Rough figures, taken from calculations and perturbed at random.

Property: maximum saddle-point energy of jumps in which the solute moves; system: the Al–vacancy pair moving on the Ga sublattice in GaP (F-43m, cubic, zinc-blende, triply negative); approximate r2SCAN meta-GGA value: about 1.8 eV.
In the approximate HSE06 hybrid DFT description of the P–vacancy pair moving on the As sublattice in BAs (F-43m, cubic, zinc-blende, singly negative, unpaired electrons: 2) (remark: In r2SCAN the search met a form with two or more host atoms on other elements' sites, 4.1 eV under the path's top), the maximum saddle-point energy of jumps in which the solute moves is 6.19 eV.
The entry for the (Ge<sub>Al</sub>–N<sub>i</sub>) defect complex in 2H-AlN records the approximate PBE0 ε(0/-2) − E<sub>v</sub> as about 4.61 eV.
Evaluating the VBO (Hg<sub>0.4375</sub>Mg<sub>0.5625</sub>S<sub>0.75</sub>Se<sub>0.25</sub> − Hg<sub>0.1875</sub>Cd<sub>0.8125</sub>S) for the Hg<sub>0.4375</sub>Mg<sub>0.5625</sub>S<sub>0.75</sub>Se<sub>0.25</sub>/Cd<sub>0.8125</sub>Hg<sub>0.1875</sub>S interface (substrate: Hg<sub>0.0625</sub>Cd<sub>0.9375</sub>S(110)) with approximate HSE06 + SOC gives about -0.05 eV.
